formula, space group, functional, me* (DOS) [m_e]
Cu2Mn2GeSeS, "C2/m, #12", ML-DFT (r2SCAN), 1.16
V2RhCaBa2F14, "C2/c, #15", ML-r2SCAN+U, 16.8
ZnCaPdO4, Imma, ML-r2SCAN+U, 0.91
Sr2Rb3SbS6, "C2/m, #12", ML-r2SCAN+rVV10, 0.63
Ca4FeAl3O10, P21/c, ML-r2SCAN+U, 27
Li2BiTaO6, R3, ML-r2SCAN+rVV10, 0.94
Ga12CaO19, "P63/mmc, #194", ML-DFT (r2SCAN), 0.27
Bi2As2F7, "P4/n, #85", ML-r2SCAN+rVV10, 2.53